Machine-learning estimates for possibly hypothetical materials

amorphous B68Si20Al12 oxynitride with 50% N; ML-DFT (r2SCAN) (remark: a learned potential made the glass); static dielectric constant: 5.2